Surrogate-model predictions

amorphous Te$_{0.82}$Si$_{0.12}$As$_{0.06}$; ML-r2SCAN+D3 (remark: a learned potential made the glass); estimated E$_{g}$ (without band tails): 1.00 eV
CeIr2 (Fd-3m); ML-r²SCAN; estimated energy gap: 0.00 eV